Predictions of a model fitted to DFT for materials that may not exist (not simulated directly):

1. SrZrO₃/LaIn₀.₅Sc₀.₅O₃ heterostructure, coherently strained to (001)-oriented BaTiO₃: an ML model of a dielectric-dependent hybrid+SOC (remark: this method failed a lab check) conduction-band edge of LaSc₀.₅In₀.₅O₃ above that of SrZrO₃ 1.1 eV
2. KTa0.5Nb0.5O3/BiGa0.5Y0.5O3 on BaSn0.25Ti0.75O3(001): an ML model of a dielectric-dependent hybrid+SOC (remark: this method failed a lab check) conduction-band edge of BiGa₀.₅Y₀.₅O₃ above that of KTa₀.₅Nb₀.₅O₃ 1.1 eV